Please note that all values here are machine-learned estimates of the indicated method's results, not actual calculations or measurements. Some random noise has been added.

In the case of an interface between Pd (fcc) and Si(110) containing N on a host lattice site (remark: an idealized interface), the best-site segregation energy (interface minus semiconductor interior) from ML-predicted r2SCAN is -2.5 eV.
Method: ML-predicted HSE06; property: Eb for neutral defects (> 0 is attractive); structure: the Li(Si)-Taᵢ complex in Si-I; value: 2.7 eV.
Turning to a Sr–vacancy defect pair (Sr$_{Zn}$–V$_{Se}$) in zinc-blende ZnSe, the ML-predicted HSE06 binding energy (positive if they attract) (between neutral defects) amounts to about 1.15 eV.
This section concerns In on Ti's site next to interstitial Cr in anatase TiO2 (I41/amd), whose E_bind (neutral defects, positive means attraction) in ML-predicted HSE06 is about 3.5 eV.
Next is a Na–Sc defect pair (Na(i)–Sc(Ti)) in rutile titania (No. 136), where ML-predicted HSE06 puts the Eb for neutral pair from neutral constituents (> 0 is attractive) at 3.2 eV.
ML-predicted r2SCAN puts the segregation energy (minimum dopant energy over interface sites minus its energy within the semiconductor) for an interface between ZrPt3 and Si(111) containing the C-on-Si substitution (remark: an idealized interface) at -0.1 eV.
The entry for the Fe interstitial placed at the Sc3Si5 (AlB2 type with ordered vacancies)-on-Si(100) interface (remark: an idealized interface) records the ML-predicted r2SCAN dopant segregation energy (positive if the dopant prefers the semiconductor interior to every interface site) as about -2.1 eV.
In this work, the work of separation after relaxation for Au(111) bonded to KCl(001) with 0.44 ML of Cl in between (remark: not checked against measurements) at the ML-predicted r2SCAN level is about 0.0 J m⁻².
Based on ML-predicted HSE06, the cluster binding energy (isolated neutral vacancy and dopants minus the neutral cluster) for the B3SV complex in α-Ge is estimated at about 2.8 eV.
For a system consisting of the Te2V cluster in diamond-cubic Ge after capturing an extra Zn atom between lattice sites (remark: all defects neutral), the ML-predicted HSE06 interstitial trapping energy is 3.21 eV.
The ML-predicted r2SCAN data give the dopant segregation energy (best interface site relative to the semiconductor interior, negative if the interface is preferred) for the S-on-Ge substitution at the plane of contact between amorphous Al0.8Y0.2O1.5 and Ge(100) (remark: an idealized interface; a learned potential made the glass) as -1.3 eV.
What does ML-predicted r2SCAN give for the segregation energy (final minus initial energy as the dopant leaves the semiconductor interior for the best interface site) of Ta at an interstitial site sitting between the ErSi film and the Ge(110) surface (remark: an idealized interface)? about -3.2 eV.
Next is a Hf–Ni defect pair (Hf_Si–Ni_i) in zinc-blende SiGe (atomically ordered alloy), where ML-predicted HSE06 puts the association energy (neutral pair from neutral constituents, energy released on pairing) at 0.8 eV.
This section concerns N on Ge's site next to interstitial Cr in diamond-cubic Ge (Fd-3m), whose association energy (neutral defects, positive if bound) in ML-predicted HSE06 is 3.5 eV.
The ML-predicted r2SCAN functional places the relaxed work of separation for the Ag(001)-on-Mo2N(001) interface carrying 5.5 atoms/nm² of N (remark: not checked against measurements) at 0.0 J m⁻².
The table lists the ML-predicted r2SCAN segregation energy (negative when the best interface site is more stable than a site inside the semiconductor) for Se on the Si sublattice where Mo3Ga meets Si(110) (remark: an idealized interface) as about -2.4 eV.
